Surrogate-model predictions

- ZrIr3(100) grown on monoclinic MoO2(010): surrogate r2SCAN+rVV10 ideal work of separation 2.75 J m⁻²
- P42/mnm RuO2(100) on F-43m InSb(100): surrogate r2SCAN+rVV10 (remark: this method failed a lab check: work of separation) ideal work of separation 1.31 J m⁻²
- AuSn(0001) grown on Ta2Si(112): surrogate r2SCAN+rVV10 ideal work of separation 3.29 J m⁻²
- Bi2Te2S(0001) grown on Cu2HgSiS4(010): surrogate r2SCAN+rVV10 ideal work of separation 0.27 J m⁻²
- Fm-3m Ir(111) on P4/mmm Ca3BN3(110): surrogate r2SCAN+rVV10 (remark: this method failed a lab check: work of separation) ideal work of separation 1.96 J m⁻²
- NaBr(100) grown on LiF(100): surrogate r2SCAN+rVV10 ideal work of separation 0.23 J m⁻²
- NiSi2(110)–K(110) interface: surrogate r2SCAN+rVV10 (remark: this method has passed no lab check, and failed one on pairs that react) ideal work of separation 1.15 J m⁻²
- Mg(0001) grown on CaAg(001): surrogate r2SCAN+rVV10 ideal work of separation 1.38 J m⁻²
- Pt2Si(101) grown on Ni3Si(110): surrogate r2SCAN+rVV10 ideal work of separation 4.22 J m⁻²
- CrB(021) grown on β-W(110): surrogate r2SCAN+rVV10 ideal work of separation 6.4 J m⁻²
- SiO2(100) (I-42d) grown on MgTe2(110): surrogate r2SCAN+rVV10 ideal work of separation 2.11 J m⁻²
- Ti6O(10-10) grown on ZnO(10-10): surrogate r2SCAN+rVV10 (remark: this method failed a lab check: work of separation) ideal work of separation 3.37 J m⁻²
- P63/mcm Y5Si3(0001) on F-43m AlSb(111)A: surrogate r2SCAN+rVV10 (remark: this method failed a lab check: work of separation) ideal work of separation 2.19 J m⁻²
- P6/mmm CoSn(20-21) on P63/mmc Ti2AlC(0001): surrogate r2SCAN+rVV10 ideal work of separation 3.94 J m⁻²
- Pm-3m HoTl(111) on I4/mmm MoSi2(110): surrogate r2SCAN+rVV10 ideal work of separation 2.55 J m⁻²
- PtSn2(111) grown on Ba2NF(0001): surrogate r2SCAN+rVV10 (remark: this method failed a lab check: work of separation) ideal work of separation 0.63 J m⁻²
- C2/c Pd5B2(100) on I4/mcm Ta2Ni(110): surrogate r2SCAN+rVV10 ideal work of separation 4.52 J m⁻²
- NbSi2(0001) grown on MnTe(0001): surrogate r2SCAN+rVV10 (remark: this method failed a lab check: work of separation) ideal work of separation 1.17 J m⁻²
- R-3m RbSmSe2(0001) on P-1 HfZrO4(001) [baddeleyite (001)]: surrogate r2SCAN+rVV10 ideal work of separation 0.39 J m⁻²
- LaPb3(110) grown on LaSn3(110): surrogate r2SCAN+rVV10 ideal work of separation 1.73 J m⁻²
- Ni3S2(10-11) grown on Au2O3(110): surrogate r2SCAN+rVV10 (remark: this method failed a lab check: work of separation) ideal work of separation 2.33 J m⁻²
- Cmme Pb2OClF(010) on Pa-3 RuSe2(100): surrogate r2SCAN+rVV10 ideal work of separation 0.74 J m⁻²
- Cu3Sn(100) grown on Cr2O3(01-12): surrogate r2SCAN+rVV10 (remark: this method failed a lab check: work of separation) ideal work of separation 1.33 J m⁻²
- MnGa(001) grown on TaAs(103): surrogate r2SCAN+rVV10 ideal work of separation 3.03 J m⁻²